Properties predicted by machine learning for possibly hypothetical materials (not simulated directly).

CsKPdO3 in P212121 / ML-r2SCANh / electronic permittivity: 3.58
hexagonal MnTl$_2$Ge$_3$O$_9$ in P6$_3$/m, No. 176 / ML-r2SCAN meta-GGA / electronic permittivity: 3.94